Neural-network predictions for possibly hypothetical materials (not first-principles results)

tetragonal K₂Be₂AsP (No. 99) by ML-r²SCAN+rVV10 → effective mass of electrons 0.48 m_e
orthorhombic Ba₃O₂(O₂) (No. 63) by ML-r2SCAN meta-GGA → effective mass of electrons 0.87 m_e
MoCrNbO6 (P-31c) by ML-r²SCAN+U → effective mass of electrons 1.84 m_e
Cs5Rb5BrClF8 (C2/m) by ML-r²SCAN+rVV10 → effective mass of electrons 0.47 m_e
rhombohedral stannic carbonate (No. 148) by ML-r2SCAN meta-GGA → effective mass of electrons 0.89 m_e
triclinic C₆H₁₁N₇S₄ (No. 2) by ML-r²SCAN+rVV10 → effective mass of electrons 5.2 m_e
Ba4SnTe5 (I4/mmm) by ML-HSE06 with spin-orbit coupling where it matters, over all directions → effective mass of electrons 0.223 m_e
Ra2Li2YZnMo4O14 (R3) by ML-r²SCAN+U → effective mass of electrons 3.5 m_e
NiMo4O4(PO4)4 (P21/c) by ML-r²SCAN+U → effective mass of electrons 6.8 m_e
trigonal Mg₂CdBr₆ (No. 162) by ML-r²SCAN+rVV10 → effective mass of electrons 0.36 m_e
monoclinic Ni₅O₈ (No. 10) by ML-r²SCAN+U → effective mass of electrons 1.59 m_e
monoclinic BaAl₂GeO₆ (No. 15) by ML-r2SCAN meta-GGA → effective mass of electrons 0.46 m_e
tetragonal HgZn₃Se₄ (No. 121) by ML-r²SCAN+rVV10 → effective mass of electrons 0.098 m_e
orthorhombic Li₆Sr₃Ta₂O₁₁ (No. 51) by ML-r2SCAN meta-GGA → effective mass of electrons 1.38 m_e
monoclinic Fe₂W₂MoO₁₂ (No. 14) by ML-r²SCAN+U → effective mass of electrons 15.2 m_e
orthorhombic Ba₂(GeO₃)F₂ (No. 60) by ML-r2SCAN meta-GGA → effective mass of electrons 0.51 m_e
triclinic Ag₂InAsO₄ (No. 1) by ML-r2SCAN meta-GGA → effective mass of electrons 0.66 m_e
rhombohedral Cd₄ZnO₅ (No. 160) by ML-r²SCAN+rVV10, without spin-orbit coupling, over all directions → effective mass of electrons 0.117 m_e
HoPtSbO6 (P-31c) by ML-r2SCAN meta-GGA → effective mass of electrons 2.9 m_e
monoclinic HgZn₂Be₂S₅ (No. 3) by ML-r²SCAN+rVV10 → effective mass of electrons 0.30 m_e
monoclinic SrYInSi₃S₇ (No. 4) by ML-r2SCAN meta-GGA → effective mass of electrons 0.94 m_e
tetragonal Li₂SrV₂O₇ (No. 139) by ML-r2SCAN meta-GGA → effective mass of electrons 0.81 m_e
trigonal Sr₂BiTaO₆ (No. 164) by ML-r2SCAN meta-GGA → effective mass of electrons 0.70 m_e
triclinic CsLi₂MnF₆ (No. 2) by ML-r²SCAN+U+rVV10 → effective mass of electrons 21.5 m_e
orthorhombic Ag₂Na₂Sb₂F₁₀·3H₂O (No. 63) by ML-r2SCAN meta-GGA → effective mass of electrons 1.05 m_e
rhombohedral BaCaSeS (No. 160) by ML-r²SCAN+rVV10 → effective mass of electrons 0.45 m_e
trigonal Li₄CrIn₃W₄Br₂₄ (No. 163) by ML-r²SCAN+U → effective mass of electrons 7.2 m_e
CaVO(PO4) (P21) by ML-r2SCAN meta-GGA → effective mass of electrons 3.9 m_e
Li2MgSnTeS3 (Cm) by ML-r²SCAN+rVV10 → effective mass of electrons 0.41 m_e
CsRbCuF (P21/m) by ML-r²SCAN+rVV10 → effective mass of electrons 0.53 m_e
monoclinic sodium tetratitanate (No. 12) by ML-r2SCAN meta-GGA → effective mass of electrons 4.3 m_e
monoclinic Bi₂CoZrO₆ (No. 15) by ML-r²SCAN+U, without spin-orbit coupling, over all directions → effective mass of electrons 0.75 m_e